Surrogate-model predictions

Within ML-r2SCAN, the 0 state of Fe(Ti) diffusing via V(Ti) in rutile TiO2 is found to have a diffusion barrier of 1.95 eV.
Within ML-estimated r2SCAN, the O_C-V_C pair [-1] in SiC (4H) is found to have a long-range migration barrier of 3.76 eV.
Within ML-estimated r2SCAN, the Si_Zn–V_Zn complex, q = -2 in zinc-blende ZnSe is found to have a kinetic barrier to long-range diffusion of 1.7 eV.
Within ML-predicted HSE06, interstitial Co [0] in germanium is found to have a long-range migration barrier of 0.13 eV.
Within ML-estimated r2SCAN, the +1 state of Mo(i) in bulk 2H-WSe2 is found to have an activation energy for migration of 1.32 eV.
Vacancy-mediated Ca diffusion in CoSi2 (Fm-3m) (fluorite-type, on Si's site, paired with a vacancy of Si) was studied in surrogate r2SCAN, where its migration enthalpy equals 2.21 eV.
Within ML-HSE06, interstitial W atoms carrying total charge 0 in AlAs (zinc-blende) is found to have a migration energy of 1.61 eV.
Te_N + V_N complex in rock-salt ZrN was studied in ML-estimated r2SCAN, where its energy barrier for diffusion (excluding formation) equals 4.04 eV.
W(i), q = +3 in litharge-type SnO was studied in ML-predicted r2SCAN, where its migration barrier equals 1.34 eV.
The C interstitial in the 0 charge state in Al2O3 (C2/m) (θ-phase) was studied in ML-estimated r2SCAN, where its rate-limiting migration barrier equals 1.53 eV.
The 0 state of mobile interstitial P in CdTe (F-43m) (zinc-blende) was studied in estimated r2SCAN, where its kinetic barrier to long-range diffusion equals 0.57 eV.
Within surrogate r2SCAN, P_int [+5] in wurtzite BeO is found to have an activation energy for migration of 3.56 eV.